* amorphous Sn53Zn25Ca22 oxide: ML-r2SCAN with HSE06's shift (remark: a learned potential made the glass; this method failed a lab check) n (λ = 633 nm) 2.000
* amorphous Zn44Pb30Bi26 oxide: ML-r2SCAN with HSE06's shift (remark: a learned potential made the glass; this method failed a lab check) n (λ = 633 nm) 2.273
* Si-N glass (38 at.% N, balance Si, ρ = 2.551 g/cm³): ML-r2SCAN with HSE06's shift (remark: a learned potential made the glass; this method failed a lab check) n (λ = 633 nm) 3.08
* amorphous La61Hf29Bi10 oxide: ML-r2SCAN with HSE06's shift (remark: a learned potential made the glass; this method failed a lab check) n (λ = 633 nm) 2.119
* amorphous La94Y6 oxynitride with 41% N: ML-r2SCAN with HSE06's shift (remark: a learned potential made the glass; this method failed a lab check) n (λ = 633 nm) 2.412
* Zn0.54Ga0.2W0.18Si0.08O1.54 glass: ML-r2SCAN with HSE06's shift (remark: a learned potential made the glass; this method failed a lab check) n (λ = 633 nm) 1.911
* Sn0.67Hf0.16W0.11Li0.06O2.02 glass: ML-r2SCAN with HSE06's shift (remark: a learned potential made the glass; this method failed a lab check) n (λ = 633 nm) 2.044
* BCH glass (atomic ratio B:C:H = 39:41:20, ρ = 2.208 g/cm³): ML-r2SCAN with HSE06's shift (remark: a learned potential made the glass; this method failed a lab check) n (λ = 633 nm) 2.91
* Zn0.65Ga0.22W0.13O1.37 glass: ML-r2SCAN with HSE06's shift (remark: a learned potential made the glass; this method failed a lab check) n (λ = 633 nm) 1.988
* In0.62Ge0.2Ti0.1Sn0.08O1.69 glass: ML-r2SCAN with HSE06's shift (remark: a learned potential made the glass; this method failed a lab check) n (λ = 633 nm) 2.051
* Te0.77Bi0.23Ox glass: ML-r2SCAN with HSE06's shift (remark: a learned potential made the glass; this method failed a lab check) n (λ = 633 nm) 2.228
* Hf0.67Te0.18Bi0.1Ba0.05O1.9 glass: ML-r2SCAN with HSE06's shift (remark: a learned potential made the glass; this method failed a lab check) n (λ = 633 nm) 2.094
* GaInSnOx glass (Ga:In:Sn = 46:41:13): ML-r2SCAN with HSE06's shift (remark: a learned potential made the glass; this method failed a lab check) n (λ = 633 nm) 2.021
* amorphous Si58Al42 oxynitride with 50% N: ML-r2SCAN with HSE06's shift (remark: a learned potential made the glass; this method failed a lab check) n (λ = 633 nm) 1.827
* Zn0.44Ge0.34Ga0.14Sr0.08O1.41 glass: ML-r2SCAN with HSE06's shift (remark: a learned potential made the glass; this method failed a lab check) n (λ = 633 nm) 1.860
* Nb0.83Na0.17Ox glass: ML-r2SCAN with HSE06's shift (remark: a learned potential made the glass; this method failed a lab check) n (λ = 633 nm) 2.080
* Si0.37Ba0.37La0.26O1.5 glass: ML-r2SCAN with HSE06's shift (remark: a learned potential made the glass; this method failed a lab check) n (λ = 633 nm) 1.796
* hafnium lanthanum silicon oxynitride glass (Hf0.71La0.2Si0.09O0.891N0.672): ML-r2SCAN with HSE06's shift (remark: a learned potential made the glass; this method failed a lab check) n (λ = 633 nm) 2.338
* Si0.59Ca0.21Nb0.2O1.89 glass: ML-r2SCAN with HSE06's shift (remark: a learned potential made the glass; this method failed a lab check) n (λ = 633 nm) 1.682
* Ga0.48Sn0.46Al0.06O1.73 glass: ML-r2SCAN with HSE06's shift (remark: a learned potential made the glass; this method failed a lab check) n (λ = 633 nm) 1.982
* amorphous Si62B20Na18 oxide: ML-r2SCAN with HSE06's shift (remark: a learned potential made the glass; this method failed a lab check) n (λ = 633 nm) 1.468
* Pb0.43Al0.23Sn0.22Zn0.12O1.33 glass: ML-r2SCAN with HSE06's shift (remark: a learned potential made the glass; this method failed a lab check) n (λ = 633 nm) 2.141
* yttrium hafnium oxynitride glass (Y0.69Hf0.31O0.509N0.764): ML-r2SCAN with HSE06's shift (remark: a learned potential made the glass; this method failed a lab check) n (λ = 633 nm) 2.428
* Bi0.78Zr0.19La0.03Ox glass: ML-r2SCAN with HSE06's shift (remark: a learned potential made the glass; this method failed a lab check) n (λ = 633 nm) 2.334